* In0.625Al0.1875Ga0.1875Sb–In0.5Ga0.5As0.3125Sb0.6875 heterointerface, (110) orientation, at the in-plane lattice constant of GaSb: ML-HSE06 + spin-orbit coupling (remark: this method failed a lab check) conduction band offset Ec(In0.5Ga0.5As0.3125Sb0.6875) − Ec(In0.625Al0.1875Ga0.1875Sb) -0.47 eV
* InGaAs (In fraction 0.1875)–In0.3125Al0.375Ga0.3125As0.8125P0.1875 heterointerface, (110) orientation, at the in-plane lattice constant of GaAs: ML-HSE06 + spin-orbit coupling (remark: this method failed a lab check) conduction band offset Ec(In0.3125Al0.375Ga0.3125As0.8125P0.1875) − Ec(In0.1875Ga0.8125As) 0.33 eV
* InAlAs (In fraction 0.9375)–Al0.0625Ga0.9375As0.5P0.5 heterointerface, (001) orientation, at the in-plane lattice constant of InP: ML-HSE06 + spin-orbit coupling (remark: this method failed a lab check) conduction band offset Ec(Al0.0625Ga0.9375As0.5P0.5) − Ec(In0.9375Al0.0625As) 0.55 eV
* ZnCdSe (Zn fraction 0.0625)–CdMgSe (Cd fraction 0.5625) heterointerface, (001) orientation, at the in-plane lattice constant of Zn0.25Cd0.75Se: ML-HSE06 + spin-orbit coupling (remark: this method failed a lab check) conduction band offset Ec(Cd0.5625Mg0.4375Se) − Ec(Zn0.0625Cd0.9375Se) 0.49 eV
* GaPSb (Sb fraction 0.3125)–In0.9375Al0.0625As0.5P0.5 heterointerface, (001) orientation, at the in-plane lattice constant of AlP0.375Sb0.625: ML-HSE06 + spin-orbit coupling (remark: this method failed a lab check) conduction band offset Ec(In0.9375Al0.0625As0.5P0.5) − Ec(GaP0.6875Sb0.3125) -0.37 eV
* In0.9375Al0.0625As0.1875P0.8125–InAlAs (In fraction 0.375) heterointerface, (001) orientation, at the in-plane lattice constant of GaAs: ML-HSE06 + spin-orbit coupling (remark: this method failed a lab check) conduction band offset Ec(In0.375Al0.625As) − Ec(In0.9375Al0.0625As0.1875P0.8125) 0.42 eV
* InGaAs (In fraction 0.4375)–germanium heterointerface, (001) orientation, at the in-plane lattice constant of Si0.75Ge0.25: ML-HSE06 + spin-orbit coupling (remark: this method failed a lab check) conduction band offset Ec(Ge) − Ec(In0.4375Ga0.5625As) 0.33 eV
* GaAlSb (Ga fraction 0.1875)–In0.1875Al0.8125As0.6875Sb0.3125 heterointerface, (001) orientation, at the in-plane lattice constant of GaP: ML-HSE06 + spin-orbit coupling (remark: this method failed a lab check) conduction band offset Ec(In0.1875Al0.8125As0.6875Sb0.3125) − Ec(Ga0.1875Al0.8125Sb) 0.12 eV